Approximate values: calculated results with some random noise added.

Our approximate r²SCAN estimate of the E(N site, 2nd GaN atomic layer) − E(main interface site) for interfacial N-site P in the AlN/GaN(0001) heterostructure (2.85×10¹⁴ atoms/cm²) is 0.02 eV.
The energy at the Ga site in bulk GaAs relative to the main interface site obtained with approximate HSE for Be substituting for Ga or In at the In0.5Ga0.5P/GaAs(001) interface (1.56×10¹⁴ atoms/cm²) is 0.0 eV.
Estimated ΔE (interstitial in GaAs interior minus main interface site) for Al0.25Ga0.75As on GaAs(001) with Cl incorporated interstitially at the interface (1.56×10¹⁴ atoms/cm²) (approximate r²SCAN): about 0.2 eV.
System: N in place of Ge or Si at the interface of Si0.5Ge0.5 on Si(110) (1.19×10¹⁴ per cm²) (remark: another sort of site lies lower; the alloy is an ordered stand-in); functional: approximate r²SCAN; dopant energy on the Si lattice site in the second Si atomic layer from the interface, relative to the primary interface site: 0.05 eV.
In the approximate r²SCAN description of Mg substituting for Ga or In at the In0.25Ga0.75As/GaAs(001) interface (1.56×10¹⁴ atoms/cm²), the E(In site, 2nd In0.25Ga0.75As atomic layer) − E(main interface site) is about 0.3 eV.
Evaluating the energy at the Si site in the sixth atomic layer of Si0.25Ge0.75 relative to the main interface site for In in place of Ge or Si at the interface of Ge on Si0.25Ge0.75(001) (1.59×10¹⁴ per cm²) (remark: the alloy is an ordered stand-in) with approximate r²SCAN gives about 0.06 eV.
The approximate r²SCAN solute energy relative to the main interface site (Si site, third atomic layer on the Si side) for Sn_Si at the GaP/Si(001) heterointerface (1.69×10¹⁴ atoms/cm²) is 0.07 eV.
In this work, the dopant energy when replacing indium in the seventh atomic layer on the InP side, referenced to the principal interface site for Ge substituting for Al or In at the In0.5Al0.5As/InP(001) interface (1.43×10¹⁴ atoms/cm²) at the approximate r²SCAN level is 0.1 eV.
Result for H as an interstitial at the interface of In0.5Al0.5As on In0.5Ga0.5As(001) (1.44×10¹⁴ per cm²), approximate r²SCAN level, energy of an interstitial at the interface relative to the main interface site: about 0.01 eV.
The approximate HSE energy at the Si site in bulk Si0.5Ge0.5 relative to the main interface site for Pb_Ge or Pb_Si at the Si0.5Ge0.5/Si(110) interface (1.19×10¹⁴ atoms/cm²) (remark: the alloy is an ordered stand-in) is about 0.0 eV.
As for an interfacial Mg impurity occupying the Al, Ga or In site in the In0.5Al0.5P-on-In0.5Ga0.5P(001) heterostructure (1.55×10¹⁴ atoms/cm²), the energy at the In site in bulk In0.5Ga0.5P relative to the main interface site with approximate r²SCAN comes out at 0.09 eV.
If you need the E(In site, InP atomic layer 3) − E(main interface site) for Fe in place of Al or In at the interface of In0.5Al0.5As on InP(001) (1.43×10¹⁴ per cm²), approximate r²SCAN gives about 0.03 eV.
